Machine-learning estimates, not calculations

Q: What does estimated r2SCAN give for the In_Si-V_Si pair with charge -2 in silicon?
A: The migration barrier is 1.93 eV.

Task: estimate the estimated r2SCAN result for the -1 state of interstitial Au atoms in ZrO2 in P42/nmc (tetragonal).
Answer: rate-limiting migration barrier 1.33 eV

Task: estimate the ML-HSE06 result for the -1 state of Cu in interstitial configuration in orthorhombic Si2N2O.
Answer: rate-limiting migration barrier 0.41 eV

Q: What does ML-HSE06 give for mobile interstitial Pd [0] in BN in F-43m (zinc-blende)?
A: The migration barrier is 1.08 eV.

Task: estimate the surrogate r2SCAN result for As migration by the vacancy mechanism in HfO2 in Pca21 (polar orthorhombic, on O's site, paired with a vacancy of O, charge -1).
Answer: kinetic barrier to long-range diffusion 3 eV

Task: estimate the surrogate HSE06 result for vacancy-mediated Se_F (V_F partner) in the -2 charge state in fluorite CaF2.
Answer: migration enthalpy 3.61 eV

Task: estimate the surrogate HSE06 result for the 0 state of W_i in zinc-blende InP.
Answer: energy barrier for diffusion (excluding formation) 1.33 eV

Task: estimate the ML-estimated HSE06 result for vacancy-mediated Cd diffusion in Y2O3 in Ia-3 (bixbyite, on Y's site, paired with a vacancy of Y, charge -3).
Answer: migration barrier 2.47 eV

Q: What does ML-predicted r2SCAN give for the +3 state of interstitial La atoms in AlAs (zinc-blende)?
A: The migration enthalpy is 1.75 eV.

Task: estimate the ML-r2SCAN result for vacancy-assisted P on Al sites (with V_Al) in charge state -1 in Al2O3 (corundum).
Answer: migration enthalpy 2.71 eV

Task: estimate the ML-estimated r2SCAN result for Zr interstitial in charge state +2 in wurtzite ZnO.
Answer: migration barrier 1.18 eV

Task: estimate the ML-HSE06 result for Cl migration by the interstitial mechanism in MgO in Fm-3m (rock-salt, charge -1).
Answer: kinetic barrier to long-range diffusion 1.44 eV